ML estimates for possibly hypothetical materials:

AuIn2 deposited on β-Ga2O3(100); ML-r2SCAN; areal energy density of the interface 1.08 J/m^2
Ir2P deposited on AlGaN2(10-10); ML-r2SCAN; areal energy density of the interface 1.47 J/m^2
TiAl deposited on GaSb(100); ML-r2SCAN; areal energy density of the interface 0.73 J/m^2
Rh2Ge deposited on GaP(100); ML-r2SCAN; areal energy density of the interface 0.64 J/m^2
Nb3Se4 deposited on AlGaSb2(110); ML-r2SCAN; areal energy density of the interface 0.61 J/m^2
CrB deposited on SiGe(100); ML-r2SCAN; areal energy density of the interface 1.90 J/m^2
LaGa2 on Ga2AsP(001); ML-r2SCAN; areal energy density of the interface 0.15 J/m^2
LaGa2 deposited on AlN(000-1); ML-r2SCAN; areal energy density of the interface 1.70 J/m^2
K deposited on ZnSe(001); ML-r2SCAN; areal energy density of the interface -1.94 J/m^2
V3B2 on β-Ga2O3(-201); ML-r2SCAN; areal energy density of the interface -0.29 J/m^2
Ta2C deposited on c-BN(110); ML-r2SCAN; areal energy density of the interface 3.88 J/m^2
Pt2Sn3 deposited on InGaAs2(001); ML-r2SCAN; areal energy density of the interface 0.77 J/m^2